A fitted model's guesses for materials that may not exist (not calculations):

When LiBaBeAlTe4 (I-4) is calculated with ML-HSE06 hybrid DFT, the predicted E_gap is 2.15 eV.